Neural-network predictions for materials that may not exist (not first-principles results).

tetragonal ZnBeO2 (P42/mmc); ML-r2SCAN+rVV10; predicted bandgap energy: 2.79 eV
cubic Ca4S3Se (P-43m), interstitial selenium (Se_i) diffusion, path: the easiest; ML-HSE06 on a learned potential's paths; migration barrier Em: 0.54 eV
As (0001)/ML GaS; ML-r2SCAN+rVV10; unrelaxed work of separation W_sep: 0.22 J/m^2
monoclinic LuZr2NbO8 (Cm); ML-r²SCAN; εs: 32.6
tetragonal Bi14Rh3Be2F11 (I4mm); ML-HSE; predicted bandgap energy: 0.30 eV
triclinic Al3Ir(NO2)4(NO3)16 (P1); ML-r²SCAN; shear modulus of elasticity: 6.7 GPa
NiSi2/α-Ga2O3 (0001) Schottky junction; ML-r²SCAN; interfacial energy γ: -0.67 J/m^2
rhombohedral CaY2S4 (R-3m), (0001) surface; ML-r2SCAN+rVV10; ionisation energy: 7.34 eV